Machine-learning estimates, not calculations

HfRu (110)/Hf<sub>3</sub>AlN (010) interface by surrogate r2SCAN+rVV10 -> W<sub>sep</sub> 4.73 J m-2
V<sub>6</sub>C<sub>5</sub> (0001)/Sb<sub>2</sub>Te (0001) interface by surrogate r2SCAN+rVV10 -> W<sub>sep</sub> 1.21 J m-2